formula & symmetry & functional & combined IR intensity of all vibrational modes [km/mol] \\
\hline
orthorhombic Li$_2$BeI$_4$ & #62 & ML-r2SCAN+rVV10 and r2SCAN & 2156 \\
InHo3Se6 & P21/m & ML-r²SCAN & 2969 \\
tetragonal ScOF & #92 & ML-r²SCAN & 2323 \\
monoclinic Ag$_2$Al$_2$Te$_3$S & #5 & ML-r²SCAN & 2285 \\
Ca2MgUO6 & Fm-3m & ML-r²SCAN & 7986 \\
monoclinic ZrHf$_9$O$_{20}$ & #12 & ML-r²SCAN & 33365 \\
triclinic LaPS$_4$ & #2 & ML-r2SCAN+rVV10 and r2SCAN & 2007 \\
monoclinic CaGaInSe$_4$ & #5 & ML-r2SCAN+rVV10 and r2SCAN & 1599 \\
hexagonal Ra$_2$CrNbO$_6$ & #194 & ML-r2SCAN+U and HSE06 & 13112 \\
Mg4AlGa3Te4O6 & C2221 & ML-r2SCAN+rVV10 and r2SCAN & 10023 \\
rhombohedral Mg$_4$Se$_3$Te & #160 & ML-r2SCAN+rVV10 and r2SCAN & 2174 \\
orthorhombic Ba$_4$Ti$_3$O$_{10}$ & #64 & ML-r²SCAN & 21948 \\